Zr5C4Sn (R-3m, no. 166) / ML-r²SCAN / DOS at EF: 0.239 per eV per atom